{"formula": "LiLaAg2O3", "sg": "R-3m", "xc": "ML-r²SCAN", "εs": 12.8}
{"formula": "N4Sr3U", "sg": "#13", "xc": "ML-r²SCAN", "εs": 25.1}
{"formula": "Ca3SrSn4O12", "sg": "Pmmm", "xc": "ML-r²SCAN", "εs": 18.3}
{"formula": "CrO4Zn", "sg": "#12", "xc": "ML-r²SCAN", "εs": 10.6}
{"formula": "Br12Ge5H8Li4Na6", "sg": "#2", "xc": "ML-r²SCAN and r²SCAN+rVV10", "εs": 9.3}
{"formula": "Rb2C3O3N3H", "sg": "#63", "xc": "ML-r²SCAN", "εs": 5.82}
{"formula": "CaO11Zr5", "sg": "#63", "xc": "ML-r²SCAN", "εs": 18.3}
{"formula": "SrInF5", "sg": "C2/c", "xc": "ML-r²SCAN", "εs": 6.8}
{"formula": "Li5AgIn4Al2Te12", "sg": "I-4", "xc": "ML-r²SCAN", "εs": 9.2}
{"formula": "AuBr7Pb2", "sg": "#167", "xc": "ML-r²SCAN and r²SCAN+rVV10", "εs": 21.7}
{"formula": "CaSiO3", "sg": "Pbcn", "xc": "ML-r²SCAN+U and HSE06", "εs": 8.0}
{"formula": "LiO7P2V", "sg": "#4", "xc": "ML-r²SCAN+U and HSE06", "εs": 6.8}
{"formula": "La2PbRa9S19Ti3", "sg": "#15", "xc": "ML-r²SCAN and r²SCAN+rVV10", "εs": 17.6}
{"formula": "CuInO4Sn", "sg": "#82", "xc": "ML-r²SCAN and r²SCAN+rVV10", "εs": 12.2}
{"formula": "LuTi3Pb3SeBrO12", "sg": "P-1", "xc": "ML-r²SCAN+rVV10 and HSE06", "εs": 35.8}
{"formula": "CuLi2S4Sb", "sg": "#121", "xc": "ML-HSE06+D3", "εs": 8.0}
{"formula": "K2S", "sg": "#225", "xc": "ML-r²SCAN", "εs": 5.52}
{"formula": "O5SiY2", "sg": "#58", "xc": "ML-HSE", "εs": 9.8}
{"formula": "MnO12S2Zr2", "sg": "#60", "xc": "ML-r²SCAN", "εs": 9.4}
{"formula": "AlCu2InSe4", "sg": "#82", "xc": "ML-r²SCANh", "εs": 10.0}
{"formula": "Li2O16Sc2TeW3", "sg": "#3", "xc": "ML-r²SCAN", "εs": 18.7}
{"formula": "CrO6RaTe", "sg": "#5", "xc": "ML-r²SCAN and HSE06", "εs": 12.3}
{"formula": "Rb4SeTe", "sg": "#59", "xc": "ML-r²SCAN and r²SCAN+rVV10", "εs": 6.24}
{"formula": "AgO8RhS2", "sg": "#12", "xc": "ML-r²SCAN", "εs": 8.1}